Estimated by a model fitted to DFT

With surrogate r²SCAN+rVV10, we obtain for Pm-3m TbMg(110) on Pna21 CdP2(110) (remark: this method failed a lab check: work of separation) a work of interfacial separation of 1.8 J/m².

Calculations on the hexagonal Hf(10-11)/orthorhombic CuTe(001) interface with surrogate r²SCAN+rVV10 yield a work of interfacial separation of 2.1 J/m².

With surrogate r²SCAN+rVV10, we obtain for the tetragonal Co2B(211)/cubic SrZrO3(100) interface (remark: this method failed a lab check: work of separation) a work of interfacial separation of 1.3 J/m².

Calculations on the cubic MgAu(100)/fcc Ag(110) interface with surrogate r²SCAN+rVV10 yield a work of interfacial separation of 2.1 J/m².

With surrogate r²SCAN+rVV10, we obtain for P42/mnm IrO2(100) on P63/mmc Ta3AlC2(0001) a work of interfacial separation of 5.5 J/m².

Calculations on the orthorhombic Sb2S3(101)/orthorhombic PdS2(001) interface with surrogate r²SCAN+rVV10 yield a work of interfacial separation of 0.3 J/m².

Calculations on the trigonal Nd2O2S(0001)/rhombohedral Tl2O(0001) interface with surrogate r²SCAN+rVV10 yield a work of interfacial separation of 0.5 J/m².

With surrogate r²SCAN+rVV10, we obtain for the tetragonal TiAl3(001)/tetragonal TiAl(001) interface a work of interfacial separation of 4.3 J/m².

Calculations on the TiSi2(001) [Fddd]/cubic BeS(110) interface with surrogate r²SCAN+rVV10 (remark: this method failed a lab check: work of separation) yield a work of interfacial separation of 0.8 J/m².

Calculations on the cubic Mo3Ga(100)/trigonal TiSe2(0001) interface with surrogate r²SCAN+rVV10 yield a work of interfacial separation of 1.9 J/m².

With surrogate r²SCAN+rVV10, we obtain for P63/mmc Dy(0001) on I4/mcm Zr2Si(211) a work of interfacial separation of 2.7 J/m².

Calculations on Cu(111) on a TiAl-ended Ti3AlC(001) substrate with surrogate r²SCAN+rVV10 (remark: this method has passed no lab check, and failed one on pairs that react) yield a work of separation (WoS) of 3.1 J/m².

With surrogate r²SCAN+rVV10, we obtain for the MAX-phase Ti2AlN(10-10)/orthorhombic MoP2(021) interface a work of interfacial separation of 1.9 J/m².

Calculations on the B2 VTc(110)/CsCl-type NdZn(100) interface with surrogate r²SCAN+rVV10 yield a work of interfacial separation of 3.4 J/m².

With surrogate r²SCAN+rVV10, we obtain for Cmcm CaTi2O4(010) on R-3m NaScO2(10-14) (remark: this method failed a lab check: work of separation) a work of interfacial separation of 1.4 J/m².

Calculations on the orthorhombic HfSi2(010)/trigonal TiS2(0001) interface with surrogate r²SCAN+rVV10 (remark: this method failed a lab check: work of separation) yield a work of interfacial separation of 2.3 J/m².